Machine-learning estimates, not calculations

With estimated r2SCAN+rVV10, we obtain for Pnnm RuP2(010) on Pm-3m BaSnO3(100) an ideal work of separation (W_sep) of 1.44 J/m².

Calculations on Pnma GdAlO3(001) on P2/c InNbO4(010) with estimated r2SCAN+rVV10 yield an ideal work of separation (W_sep) of 1.73 J/m².

Calculations on Fm-3m K2Te(111) on I-42d CuAlSe2(103) with estimated r2SCAN+rVV10 yield an ideal work of separation (W_sep) of 0.34 J/m².

Calculations on cotunnite-type BaH2 (100) on top of orthorhombic InGaN2 (100) [wurtzite (11-20)] with estimated r2SCAN+rVV10 yield an ideal work of separation (W_sep) of 1.96 J/m².

Calculations on tetragonal CuAl2 (211) on top of hexagonal Ti (0001) with estimated r2SCAN+rVV10 yield an ideal work of separation (W_sep) of 3.8 J/m².

With estimated r2SCAN+rVV10, we obtain for tetragonal WSi2 (101) on top of tetragonal NbP (101) an ideal work of separation (W_sep) of 3.1 J/m².

With estimated r2SCAN+rVV10, we obtain for NaCl-type InTe (111) on top of tetragonal WSi2 (101) an ideal work of separation (W_sep) of 1.28 J/m².

With estimated r2SCAN+rVV10, we obtain for hexagonal Mo2GaC (10-10) on top of B3 AlSb (110) (remark: this method failed a lab check: work of separation) an ideal work of separation (W_sep) of 1.07 J/m².